Crystal, Symmetry, Theory, Valence band maximum below the vacuum level [eV]
Sr2Si3O8(1 0 0), No. 212, ML-r2SCAN, 5.57